Estimates from a network trained on simulations for materials that may not exist.

* AgSbO3/La0.5Y0.5Al0.75Ga0.25O3 on GdScO3(001): an ML model of a dielectric-dependent hybrid + spin-orbit coupling (remark: this method failed a lab check) conduction band offset (La0.5Y0.5Al0.75Ga0.25O3 relative to AgSbO3) 3.95 eV
* Ca0.5Pb0.5Zr0.5Hf0.5O3/SrSnO3 heterojunction, pseudomorphic on KTaO3(001): an ML model of a dielectric-dependent hybrid + spin-orbit coupling (remark: this method failed a lab check) conduction band offset (SrSnO3 relative to Ca0.5Pb0.5Zr0.5Hf0.5O3) -1.73 eV
* β-AlGaO3/β-Al1.5In0.5O3 heterojunction, pseudomorphic on β-Ga2O3(010): an ML model of a dielectric-dependent hybrid + spin-orbit coupling (remark: this method failed a lab check) conduction band offset (β-Al1.5In0.5O3 relative to β-AlGaO3) -0.29 eV
* Ca0.5Pb0.5SnO3/Sr0.5Ca0.5Sn0.25Ti0.75O3 heterojunction, pseudomorphic on La0.5Bi0.5In0.5Lu0.5O3(001): an ML model of a dielectric-dependent hybrid + spin-orbit coupling (remark: this method failed a lab check) conduction band offset (Sr0.5Ca0.5Sn0.25Ti0.75O3 relative to Ca0.5Pb0.5SnO3) -0.20 eV
* AgNbO3/KTaO3 heterojunction, pseudomorphic on LaInO3(001): an ML model of a dielectric-dependent hybrid + spin-orbit coupling (remark: this method failed a lab check) conduction band offset (KTaO3 relative to AgNbO3) 0.64 eV
* BiGaO3/Ba0.5Pb0.5Hf0.25Ti0.75O3 heterojunction, pseudomorphic on KTaO3(001): an ML model of a dielectric-dependent hybrid + spin-orbit coupling (remark: this method failed a lab check) conduction band offset (Ba0.5Pb0.5Hf0.25Ti0.75O3 relative to BiGaO3) -0.47 eV
* KTa0.75Sb0.25O3/AgTaO3 heterojunction, pseudomorphic on KTaO3(001): an ML model of a dielectric-dependent hybrid + spin-orbit coupling (remark: this method failed a lab check) conduction band offset (AgTaO3 relative to KTa0.75Sb0.25O3) 0.03 eV
* β-Al1.25In0.5Ga0.25O3/β-In0.5Ga1.5O3 heterojunction, pseudomorphic on β-Al0.25Ga1.75O3(001): an ML model of a dielectric-dependent hybrid + spin-orbit coupling (remark: this method failed a lab check) conduction band offset (β-In0.5Ga1.5O3 relative to β-Al1.25In0.5Ga0.25O3) -0.76 eV
* PbHfO3/BiIn0.5Y0.5O3 heterojunction, pseudomorphic on BiScO3(001): an ML model of a dielectric-dependent hybrid + spin-orbit coupling (remark: this method failed a lab check) conduction band offset (BiIn0.5Y0.5O3 relative to PbHfO3) 0.43 eV
* CaSnO3/La0.5Bi0.5ScO3 on SrTiO3(001): an ML model of a dielectric-dependent hybrid + spin-orbit coupling (remark: this method failed a lab check) conduction band offset (La0.5Bi0.5ScO3 relative to CaSnO3) 0.30 eV
* β-Al0.25In0.25Ga1.5O3/β-In0.25Ga1.75O3 heterojunction, pseudomorphic on β-Al0.75In0.5Ga0.75O3(010): an ML model of a dielectric-dependent hybrid + spin-orbit coupling (remark: this method failed a lab check) conduction band offset (β-In0.25Ga1.75O3 relative to β-Al0.25In0.25Ga1.5O3) -0.21 eV
* YScO3/NaTa0.5Sb0.5O3 on NaTa0.25Nb0.75O3(001): an ML model of a dielectric-dependent hybrid + spin-orbit coupling (remark: this method failed a lab check) conduction band offset (NaTa0.5Sb0.5O3 relative to YScO3) -2.02 eV
* AgNb0.75Sb0.25O3/NaTaO3 heterojunction, pseudomorphic on KTaO3(001): an ML model of a dielectric-dependent hybrid + spin-orbit coupling (remark: this method failed a lab check) conduction band offset (NaTaO3 relative to AgNb0.75Sb0.25O3) 0.88 eV
* K0.5Na0.5Nb0.5Sb0.5O3/BaSnO3 heterojunction, pseudomorphic on BaSnO3(001): an ML model of a dielectric-dependent hybrid + spin-orbit coupling (remark: this method failed a lab check) conduction band offset (BaSnO3 relative to K0.5Na0.5Nb0.5Sb0.5O3) -1.15 eV
* AgNbO3/SrHfO3 heterojunction, pseudomorphic on Ba0.5Pb0.5TiO3(001): an ML model of a dielectric-dependent hybrid + spin-orbit coupling (remark: this method failed a lab check) conduction band offset (SrHfO3 relative to AgNbO3) 2.95 eV
* β-In0.25Ga1.75O3/β-Al0.25In0.25Ga1.5O3 heterojunction, pseudomorphic on β-AlIn0.25Ga0.75O3(001): an ML model of a dielectric-dependent hybrid + spin-orbit coupling (remark: this method failed a lab check) conduction band offset (β-Al0.25In0.25Ga1.5O3 relative to β-In0.25Ga1.75O3) 0.18 eV